The numbers that follow are not calculations or measurements: all are machine-learned estimates of what the specified method would give. Some random noise has been added.

ML-predicted HSE06 binding energy (positive if they attract) (between neutral defects) for the sodium-sodium pair (Na_Si–Na_i) in elemental silicon: 1.5 eV.
System: a single Se atom replacing Ge at the buried interface of Ti2Ga3-covered Ge (111) (remark: an idealized interface); functional: ML-predicted r2SCAN; segregation energy per atom (most stable interface position minus a position inside the semiconductor): about -2.1 eV.
In the ML-predicted HSE06 description of the $\mathrm{Be_{Si}}$–$\mathrm{Li_{Ge}}$ center in zincblende Si$_{0.5}$Ge$_{0.5}$ (long-range-ordered alloy), the binding energy (positive if they attract) (between neutral defects) is 1.3 eV.
Turning to As substituting for Ge at the buried interface of TaGe2 (CrSi2 type)-covered Ge (111) (remark: an idealized interface), the ML-predicted r2SCAN solute segregation energy (energy with the dopant at its preferred interface site less that with it in the semiconductor) amounts to -1.2 eV.
For the relaxed work of separation (cost per unit area of detaching the film, with the impurity on the more favourable face) for the In (101)/ZnO (10-10) boundary decorated with F at a coverage of 1.00 ML (remark: this method failed a lab check: a work of adhesion's change between two substrates), the ML-predicted r2SCAN+rVV10 value is about 1.1 J/m².
With ML-predicted r2SCAN, the work of separation (relaxed separated slabs minus the joined interface, per unit area, with the impurity on its preferred side) for NiAl (110) on ZrSi (111) with 3/4 ML of Si where the two meet (remark: not checked against measurements) is 1.96 J/m².
[ML-predicted r2SCAN] The relaxed work of separation (cost per unit area of detaching the film, with the impurity on the more favourable face) for Zn (0001)/V-terminated V3Si (111) with 4.0e14 B atoms per square centimetre between film and substrate (remark: not checked against measurements) is 2.87 J/m².
The ML-predicted r2SCAN functional places the segregation energy (minimum dopant energy over interface sites minus its energy within the semiconductor) for Zn at an interstitial site at an interface site in the NbS (relaxed from COD 1539266)/Si (100) stack (remark: an idealized interface) at -1.9 eV.
System: the (As_Ge–Si_Ge) defect complex in diamond-cubic germanium (Fd-3m, cubic); functional: ML-predicted HSE06; E_bind (positive = bound) for neutral defects: 0.31 eV.
If ML-predicted HSE06 is used for W in an interstitial position complexed with a Pd dopant on a Zr site in zircon-type ZrSiO4, the resulting pairing energy (neutral pair from neutral constituents, energy released on pairing) is about 7.2 eV.
Evaluating the complex binding energy for neutral pair from neutral constituents (positive if bound) for In at the Ga position next to Si at the Ga position in zinc-blende gallium monoarsenide with ML-predicted HSE06 gives about 0.66 eV.
If ML-predicted r2SCAN is used for an interface between Ru and SiGe (100) containing N at a site normally held by Si (remark: an idealized interface), the resulting dopant segregation energy is -1.7 eV.
The binding energy (positive if they attract) (between neutral defects) that ML-predicted HSE06 assigns to substitutional Te on the O site neighboring substitutional Pd on the La site in A-La₂O₃ is 1.9 eV.
The binding energy (positive if they attract) (between neutral defects) obtained with ML-predicted HSE06 for the Mo_Zn-Li_Zn complex in B4 zinc oxide is about 3.45 eV.
Note that the ML-predicted HSE06 cumulative binding energy for a vacancy whose nearest neighbours include two Te and one Se in diamond-cubic Ge (Fd-3m) (remark: all defects neutral) is 7.05 eV.
